These calculated values have been blurred a little, so none is exact

| Formula | Space group | Case | Functional | Remark | Result |
|---|---|---|---|---|---|
| β-Si3N4 | P63/m | B on Si's site next to C on Si's site | approximate HSE06 | - | pair binding energy (B_{Si}⁻¹ + C_{Si}⁰ -> (B_{Si}–C_{Si})⁻¹, isolated defects minus complex) -0.26 eV |
| theta-Al2O3 | - | nearest-neighbor F_{O}–N_{O} pair | approximate HSE06 | - | (+2/+1) double donor level above the valence band 0.43 eV |
| monoclinic HfO2 | P21/c | Mg on Hf's site next to Sc on Hf's site | approximate HSE06 | the host may rearrange around Mg_Hf–Sc_Hf(+2); the host may rearrange around Mg_Hf(+1); the host may rearrange around Sc_Hf(+1) | pair binding energy (Mg_{Hf}⁺¹ + Sc_{Hf}⁺¹ -> (Mg_{Hf}–Sc_{Hf})⁺², isolated defects minus complex) 0.35 eV |
| MgO | Fm-3m, No. 225 | nearest-neighbor Na_{Mg}–Na_{Mg} pair | approximate HSE06 | - | (0/-1) acceptor level above the valence band 0.44 eV |
| 4H-SiC | - | C_{i} center | approximate HSE06 | - | (+1/0) donor level above the valence band 1.77 eV |
| wurtzite GaN | - | nearest-neighbor S_{N}–N_{i} pair | approximate HSE06 | S_N–N_i(+4) has rearranged away from the named sites; S_N–N_i(+4) may not be converged; the host may rearrange around S_N–N_i(+2) | (+4/+2) transition level below the conduction band 2.63 eV |
| β-Ga2O3 | C2/m, No. 12 | nearest-neighbor Ti_{Ga}–H_{i} pair | approximate HSE06 | at or just beyond a band edge in HSE06 | (+1/-1) transition level above the valence band 4.89 eV |
| InGaZnO4 | P2/m, No. 10 | nearest-neighbor Hf_{In}–V_{O} pair, ordered alloy structure | approximate HSE06 | - | pair binding energy (Hf_{In}⁺¹ + V_{O}⁺² -> (Hf_{In}–V_{O})⁺³, isolated defects minus complex) -0.32 eV |
| zinc-blende GaAs | F-43m, No. 216 | nearest-neighbor In_{Ga}–V_{Ga} pair | approximate HSE06 | In_Ga–v_Ga can rearrange into a lower defect | (-2/-3) triple acceptor level above the valence band 0.83 eV |
| c-Si | - | nearest-neighbor B_{Si}–B_{Si} pair | approximate HSE06 | - | pair binding energy (Fermi energy at the valence band edge, isolated defects minus complex) -0.21 eV |
| cubic In2O3 | - | nearest-neighbor Mg_{In}–V_{O} pair | approximate HSE06 | - | pair binding energy (Mg_{In}⁻¹ + V_{O}⁺² -> (Mg_{In}–V_{O})⁺¹, isolated defects minus complex) 1.44 eV |
| ZrSiO4 | I4_1/amd, No. 141 | nearest-neighbor N_{O}–N_{O} pair | approximate HSE06 | the host may rearrange around N_O–N_O(+3) | (+3/+1) transition level above the valence band 2.21 eV |